| crystal | symmetry | method | bulk modulus B [GPa] |
|---|---|---|---|
| CdCuAgGeTe4 | No. 19 | ML-r2SCAN+rVV10 | 47.6 |